Surrogate-model predictions

Q: What does estimated HSE06 give for a vacant Hf site beside N on the O site in monoclinic HfO2?
A: The binding energy in the neutral charge state is 4.17 eV.

Q: What does surrogate HSE06 give for a defect pair of vanadium at an interstitial site and Cu at an interstitial site in diamond cubic silicon (No. 227)?
A: The binding energy Eb (Cu_i^• + vanadium_i^× -> (Cu_i-vanadium_i)^•, positive = bound) is 0.59 eV.